La3PrGaCu9S12 [#15] by ML-r²SCAN → effective electron mass in the c direction 0.9 m_0
mercury cadmium bromide (HgCdBr4) [#166] by ML-r2SCAN+U+rVV10 → effective electron mass in the c direction 0.4 m_0
Zr(TeO3)2 [#164] by ML-r2SCAN+rVV10 → effective electron mass in the c direction 2.5 m_0
lanthanum orthovanadate [#63] by ML-r²SCAN → effective electron mass in the c direction 1.5 m_0
KH2SBr [#51] by ML-r2SCAN+rVV10 → effective electron mass in the c direction 0.5 m_0
Mg3O2(SO4) [#144] by ML-r²SCAN → effective electron mass in the c direction 0.5 m_0
GdCo(PO4)2 [#164] by ML-r2SCAN+U → effective electron mass in the c direction 11 m_0
potassium tin telluride (K2SnTe3) [#14] by ML-r2SCAN+rVV10 → effective electron mass in the c direction 0.7 m_0